Surrogate-model predictions

ML-r2SCAN+rVV10 run on hexagonal Tc (101̄0) deposited on cubic Si (111) (remark: this method failed a lab check: work of separation) finished: work of separation (WoS) = 3.83 J m-2
ML-r2SCAN+rVV10 run on I4/m Zr5Te4(110) on Pnma MoO3(100) (remark: this method failed a lab check: work of separation) finished: work of separation (WoS) = 1.24 J m-2
ML-r2SCAN+rVV10 run on orthorhombic TiSi (110) deposited on B1 KI (100) (remark: this method failed a lab check: work of separation) finished: work of separation (WoS) = 0.54 J m-2
ML-r2SCAN+rVV10 run on Pnma TiSi(001) on I41/amd GdVO4(100) (remark: this method failed a lab check: work of separation) finished: work of separation (WoS) = 1.41 J m-2
ML-r2SCAN+rVV10 run on C49 ZrSi₂ (010) deposited on orthorhombic Cu₃Ge (001) finished: work of separation (WoS) = 2.78 J m-2
ML-r2SCAN+rVV10 run on SrHfO₃ (001)/Ga (010) interface (remark: this method failed a lab check: a work of adhesion's change between two substrates) finished: interfacial cleavage energy = 1.18 J m-2
ML-r2SCAN+rVV10 run on TiSi₂ (010) [Fddd] deposited on monoclinic Pd₅B₂ (100) finished: work of separation (WoS) = 3.39 J m-2
ML-r2SCAN+rVV10 run on cubic K₂SnCl₆ (100) deposited on tetragonal Ag₂BaGeS₄ (001) finished: work of separation (WoS) = 0.34 J m-2